Estimates for ideal, clean interfaces

Task: estimate the surrogate r2SCAN+rVV10 result for tetragonal BaTiO3(100) with a MnPt(001) overlayer (remark: this method failed a lab check: work of separation).
Answer: work of separation 2.46 J/m²

Task: estimate the surrogate r2SCAN+rVV10 result for V3B4(001) with an Ir3Ge7(100) overlayer.
Answer: work of separation 3.7 J/m²

Task: estimate the surrogate r2SCAN+rVV10 result for Pm-3m HoHg(100) on R-3 Pd20Te7(11-20).
Answer: work of separation 3.45 J/m²

Q: What does surrogate r2SCAN+rVV10 give for I4/mcm Zr2Ni(101) on P-3m1 CaCd2P2(10-11) (remark: this method failed a lab check: work of separation)?
A: The work of separation is 2.18 J/m².